Surrogate-model predictions for known or invented materials (not simulated directly):

Task: estimate the ML-DFT-r2SCAN result for the (100) facet of Pb6Te5 (C2/m, #12).
Answer: surface energy γ 0.19 J m⁻²

Task: estimate the ML-DFT-r2SCAN result for the (10-2) facet of CsAgBeSiTe4 (C2/c, #15).
Answer: surface energy γ 0.17 J m⁻²

Q: What does ML-DFT-r2SCAN give for the (010) facet of RuGa4 (Pmmn, #59)?
A: The surface energy γ is 1.06 J m⁻².

Q: What does ML-DFT-r2SCAN give for the (100) facet of Mg2PdCu (P4/mmm, #123)?
A: The surface energy γ is 1.35 J m⁻².

Q: What does ML-DFT-r2SCAN give for the (10-11) facet of Ni9Al6Si10 (R-3m, #166)?
A: The surface energy γ is 1.58 J m⁻².

Q: What does ML-DFT-r2SCAN give for the (100) facet of ordered K0.5Li0.5MgHF2 (Immm, #71)?
A: The surface energy γ is 0.60 J m⁻².

Task: estimate the ML-DFT-PBEsol result for the (010) surface of Ti3Co2Si3 (Cmcm).
Answer: surface energy γ 2.08 J m⁻²

Task: estimate the ML-DFT-r2SCAN result for the (110) facet of AgFe3Ni4O12 (Im-3, #204).
Answer: surface energy γ 1.37 J m⁻²